Estimates for ideal, clean interfaces

Crystal	Functional	Remark	Interfacial work of separation [J/m²]
body-centered cubic Li(110)/tetragonal SnO$_{2}$(101) stack	ML-estimated r²SCAN+rVV10	this method failed a lab check: work of separation	3.47
orthorhombic ScGe(001)/rhombohedral RbDyS$_{2}$(0001) stack	ML-estimated r²SCAN+rVV10	this method failed a lab check: work of separation	0.25